Output of a DFT surrogate for possibly hypothetical materials (not first-principles results):

Task: estimate the ML-DFT-r2SCAN result for V_B× in Ho₂B₅ [P2₁/c] (boron-rich environment).
Answer: defect formation energy 2.47 eV

Task: estimate the ML-r2SCAN+rVV10 result for BiInSeS₂ [Pnma].
Answer: electron effective mass 0.37 m0

Task: estimate the ML-r2SCAN+rVV10 result for P63/mmc Ru(0001) on F-43m AlAs(110) (remark: this method failed a lab check).
Answer: work of separation W_sep 2.63 J/m2

Task: estimate the ML-r2SCAN+rVV10 result for a film of fcc Pd(110) on cubic FeSi(110) (remark: this method failed a lab check).
Answer: work of separation W_sep 4.60 J/m2